Estimates from a network trained on simulations

K3SbTeS3 [R3c]; ML-r2SCAN+rVV10 (remark: without LO-TO splitting); highest phonon wavenumber at q = 0 (without LO–TO splitting): 357 cm^-1
Sr3LaH9 [P4/mmm]; ML-DFT-r2SCAN (remark: without LO-TO splitting); highest phonon wavenumber at q = 0 (without LO–TO splitting): 1210 cm^-1
tristrontium diphosphide [I-42d]; ML-r2SCAN+rVV10 (remark: without LO-TO splitting); highest phonon wavenumber at q = 0 (without LO–TO splitting): 250 cm^-1
LiAg2F6 [P3]; ML-DFT-r2SCAN (remark: without LO-TO splitting); highest phonon wavenumber at q = 0 (without LO–TO splitting): 518 cm^-1
BaPd(ClO3)4 [P2_1/m]; ML-DFT-r2SCAN (remark: without LO-TO splitting); highest phonon wavenumber at q = 0 (without LO–TO splitting): 1160 cm^-1
SrMg14BiO16 [Pmmm]; ML-r2SCAN+U (remark: without LO-TO splitting); highest phonon wavenumber at q = 0 (without LO–TO splitting): 681 cm^-1
Sr4RuTaO8 [Cmmm]; ML-r2SCAN+U (remark: without LO-TO splitting); highest phonon wavenumber at q = 0 (without LO–TO splitting): 847 cm^-1
KBeScSe3 [Cmcm]; ML-DFT-r2SCAN (remark: without LO-TO splitting); highest phonon wavenumber at q = 0 (without LO–TO splitting): 524 cm^-1
Zn2Ge3O8 [C2/c]; ML-DFT-r2SCAN (remark: without LO-TO splitting); highest phonon wavenumber at q = 0 (without LO–TO splitting): 762 cm^-1
Fe5Ni5Cu2 [C2/m]; ML-DFT-r2SCAN (remark: without LO-TO splitting); highest phonon wavenumber at q = 0 (without LO–TO splitting): 305 cm^-1
Ag2EuF7 [C2/m]; ML-DFT-r2SCAN (remark: without LO-TO splitting); highest phonon wavenumber at q = 0 (without LO–TO splitting): 471 cm^-1
Sr3Zn2Ag7B2P5 [R3m]; ML-DFT-r2SCAN (remark: without LO-TO splitting); highest phonon wavenumber at q = 0 (without LO–TO splitting): 691 cm^-1
Na2NiO2 [C2/m]; ML-DFT-r2SCAN (remark: without LO-TO splitting); highest phonon wavenumber at q = 0 (without LO–TO splitting): 610 cm^-1
Zn4SeS3 [P2_12_12_1]; ML-r2SCAN+rVV10 (remark: without LO-TO splitting); highest phonon wavenumber at q = 0 (without LO–TO splitting): 333 cm^-1
La2CuHfO6 [P1]; ML-DFT-r2SCAN (remark: without LO-TO splitting); highest phonon wavenumber at q = 0 (without LO–TO splitting): 682 cm^-1
CsLiCeS3 [P2_1/m]; ML-DFT-r2SCAN (remark: without LO-TO splitting); highest phonon wavenumber at q = 0 (without LO–TO splitting): 395 cm^-1
Ba2NbWN5 [Cmc21]; ML-DFT-r2SCAN (remark: without LO-TO splitting); highest phonon wavenumber at q = 0 (without LO–TO splitting): 954 cm^-1
dittmarite-type KNiPO4·H2O; ML-r2SCAN+U (remark: without LO-TO splitting); highest phonon wavenumber at q = 0 (without LO–TO splitting): 3637 cm^-1
CdCaSn2O6 [Pmc2_1]; ML-DFT-r2SCAN (remark: without LO-TO splitting); highest phonon wavenumber at q = 0 (without LO–TO splitting): 723 cm^-1
NaTaCoCu2O5 [Pmc2_1]; ML-r2SCAN+U (remark: without LO-TO splitting); highest phonon wavenumber at q = 0 (without LO–TO splitting): 816 cm^-1
barium dichloride [P-62m]; ML-r2SCAN+rVV10 (remark: without LO-TO splitting); highest phonon wavenumber at q = 0 (without LO–TO splitting): 211 cm^-1
ZnGa5Al6Nb3O24 [Cm]; ML-DFT-r2SCAN (remark: without LO-TO splitting); highest phonon wavenumber at q = 0 (without LO–TO splitting): 851 cm^-1
Ca6Co3RhO12 [P-1]; ML-r2SCAN+U (remark: without LO-TO splitting); highest phonon wavenumber at q = 0 (without LO–TO splitting): 650 cm^-1
NiV2Te2O10 [Cm]; ML-DFT-r2SCAN (remark: without LO-TO splitting); highest phonon wavenumber at q = 0 (without LO–TO splitting): 909 cm^-1